{"formula": "InGaP (In content 50%)/GaPSb (Sb content 37.5%) heterojunction on GaAs(001)", "xc": "ML-HSE06+SOC", "remark": "this method failed a lab check", "ΔEv (In0.5Ga0.5P relative to GaP0.625Sb0.375) [eV]": -0.73}
{"formula": "InGaP (In content 50%)/In0.5625Ga0.4375As0.875Sb0.125 heterojunction on AlSb(001)", "xc": "ML-HSE06+SOC", "remark": "this method failed a lab check", "ΔEv (In0.5Ga0.5P relative to In0.5625Ga0.4375As0.875Sb0.125) [eV]": -0.25}
{"formula": "In0.1875Ga0.8125As/GaAs on InP(001)", "xc": "ML-HSE06+SOC", "remark": "this method failed a lab check", "ΔEv (In0.1875Ga0.8125As relative to GaAs) [eV]": -0.06}
{"formula": "ZnSeTe (Te content 56.25%)/AlAsSb (Sb content 12.5%) heterojunction on InP(001)", "xc": "ML-HSE06+SOC", "remark": "this method failed a lab check", "ΔEv (ZnSe0.4375Te0.5625 relative to AlAs0.875Sb0.125) [eV]": -0.11}
{"formula": "ZnS/ZnMgS (Zn content 62.5%) heterojunction on Al0.1875Ga0.8125As(001)", "xc": "ML-HSE06+SOC", "remark": "this method failed a lab check", "ΔEv (ZnS relative to Zn0.625Mg0.375S) [eV]": 0.41}
{"formula": "MgSeTe (Te content 18.75%)/Al0.375Ga0.625As0.4375Sb0.5625 heterojunction on In0.3125Ga0.6875As(110)", "xc": "ML-HSE06+SOC", "remark": "this method failed a lab check", "ΔEv (MgSe0.8125Te0.1875 relative to Al0.375Ga0.625As0.4375Sb0.5625) [eV]": -1.74}
{"formula": "CdZnO (Cd content 6.25%)/In0.1875Al0.6875Ga0.125N heterojunction on GaN(10−10)", "xc": "ML-HSE06+SOC", "remark": "this method failed a lab check", "ΔEv (Cd0.0625Zn0.9375O relative to In0.1875Al0.6875Ga0.125N) [eV]": 0.37}
{"formula": "GaAs0.9375Sb0.0625/In0.875Ga0.125As0.25P0.75 on In0.375Ga0.625As(001)", "xc": "ML-HSE06+SOC", "remark": "this method failed a lab check", "ΔEv (GaAs0.9375Sb0.0625 relative to In0.875Ga0.125As0.25P0.75) [eV]": 0.42}
{"formula": "InGaAs (In content 31.25%)/InGaP (In content 56.25%) heterojunction on GaAs(001)", "xc": "ML-HSE06+SOC", "remark": "this method failed a lab check", "ΔEv (In0.3125Ga0.6875As relative to In0.5625Ga0.4375P) [eV]": 0.58}
{"formula": "In0.5625Al0.0625Ga0.375As/In0.4375Al0.375Ga0.1875As on In0.045Ga0.955As(001)", "xc": "ML-HSE06+SOC", "remark": "this method failed a lab check", "ΔEv (In0.5625Al0.0625Ga0.375As relative to In0.4375Al0.375Ga0.1875As) [eV]": 0.22}
{"formula": "InAs0.125P0.875/Cd0.875Mg0.125S0.8125Te0.1875 on InP(001)", "xc": "ML-HSE06+SOC", "remark": "this method failed a lab check", "ΔEv (InAs0.125P0.875 relative to Cd0.875Mg0.125S0.8125Te0.1875) [eV]": 0.47}
{"formula": "Zn0.875Mg0.125S0.4375Se0.3125Te0.25/In0.25Ga0.75As0.3125P0.6875 heterojunction on GaAs(001)", "xc": "ML-HSE06+SOC", "remark": "this method failed a lab check", "ΔEv (Zn0.875Mg0.125S0.4375Se0.3125Te0.25 relative to In0.25Ga0.75As0.3125P0.6875) [eV]": -0.42}